Surrogate-model predictions

formula  functional  interface separation energy [J/m2]
film of Si3Ge(210) [diamond structure (310)] on BiOI(001)  surrogate r2SCAN+rVV10  0.38
film of Mo3Si(111) on TaRu(110)  surrogate r2SCAN+rVV10  4.73